Machine-learning estimates, not calculations

ML-predicted HSE06 predicts that the (Li(Ga) + Sb(Ga)) complex in wurtzite GaN (P63mc, no. 186) (remark: shallow levels aren't counted) has a (+/0) level relative to the valence band maximum of 0.49 eV.